# Predictions of a model fitted to DFT for known or invented materials (not calculations)

Formula & Functional & Remark & Ideal work of separation [J/m^2] \\
\hline
tin selenide (100) [Pnma]/silicon carbide (110) [F-43m] & ML-r2SCAN+rVV10 & this method failed a lab check & 1.33 \\
hexagonal AuSn(10-10)/tetragonal tristrontium silicate (110) & ML-r2SCAN+rVV10 & this method failed a lab check & 0.96 \\
cubic ScPt(110)/tetragonal TaMoN(001) & ML-r2SCAN+rVV10 & this method failed a lab check & 2.10 \\
hexagonal tungsten disulfide (0001)/cementite-type Cr3C(010) & ML-r2SCAN+rVV10 & this method failed a lab check & 2.05 \\
hexagonal titanium(0001)/defect chalcopyrite zinc aluminum selenide (001), fit 2 & ML-r2SCAN+rVV10 & this method failed a lab check & 2.24 \\
rhombohedral PdCoO2(0001)/cubic zinc sulfide (110) & ML-r2SCAN+rVV10 & this method failed a lab check & 2.43 \\
Pu2C3-type yttrium sesquicarbide (100)/rock-salt lithium hydride (100) & ML-r2SCAN+rVV10 & this method failed a lab check & 0.76 \\
orthorhombic lead(II) oxide (100)/orthorhombic cesium peroxide (011), fit 2 & ML-r2SCAN+rVV10 & this method failed a lab check & 0.20 \\
I4/mcm BaTe2(101) on Cmc21 WP2(010) & ML-r2SCAN+rVV10 & this method failed a lab check & 0.88 \\
tetragonal Hf2Ge(112)/cubic copper(I) iodide (110) & ML-r2SCAN+rVV10 & this method failed a lab check & 1.71 \\
cubic nickel monoaluminide (110)/rhombohedral cadmium cyanamide (01-12) & ML-r2SCAN+rVV10 & this method failed a lab check & 0.99 \\
Pm-3m HfRu(100) on P-3m1 SrMg2N2(0001) & ML-r2SCAN+rVV10 & this method failed a lab check & 2.27 \\
β′-TaRu(101)/cubic indium phosphide (110) & ML-r2SCAN+rVV10 & this method failed a lab check & 2.49 \\
orthorhombic La3TaO7(001)/trigonal hafnium disulfide (0001) & ML-r2SCAN+rVV10 & this method failed a lab check & 0.40 \\
Im-3m Li(100) on P-4m2 Si3Ge(110) [diamond structure (100)], fit 2 & ML-r2SCAN+rVV10 & this method failed a lab check & 2.06 \\
orthorhombic Cu3Sn(001)/cubic iridium(100) & ML-r2SCAN+rVV10 & this method failed a lab check & 4.06 \\
Pnma Ba3GeO(010) on Fd-3m C(110), fit 2 & ML-r2SCAN+rVV10 & this method failed a lab check & 1.73 \\
trigonal magnesium chloride (0001)/cuprite cuprous oxide (110) & ML-r2SCAN+rVV10 & this method failed a lab check & 0.35 \\
MAX-phase V2GaC(0001)/rock-salt terbium arsenide (100) & ML-r2SCAN+rVV10 & this method failed a lab check & 2.75 \\
tetragonal Nb4N5(100)/hexagonal tungsten diboride (10-12) & ML-r2SCAN+rVV10 & this method failed a lab check & 2.89 \\
fluorite-type praseodymium dihydride (111)/hexagonal gallium nitride (10-10) & ML-r2SCAN+rVV10 & this method failed a lab check & 1.87 \\
rhombohedral Ba2BiSbO6(01-12)/triclinic In4Sn3O12(001) & ML-r2SCAN+rVV10 & this method failed a lab check & 1.43 \\
Fm-3m ZrO2(111) on P42/nmc ZrO2(101) & ML-r2SCAN+rVV10 & this method failed a lab check & 3.08 \\
trigonal palladium thiophosphate (0001)/cubic gallium arsenide (110) & ML-r2SCAN+rVV10 & this method failed a lab check & 0.17 \\